1. InSb₂Tl in No. 33: ML-hybrid DFT (HSE06) estimated E_gap 0.00 eV
2. K₂P in No. 225: ML-r2SCAN+rVV10 intraband plasma frequency 2.19 eV